{"formula": "BP(110) on top of RbNdO2(10-14)", "xc": "ML-r2SCAN+rVV10", "remark": "this method failed a lab check", "work of separation [J/m²]": 0.5}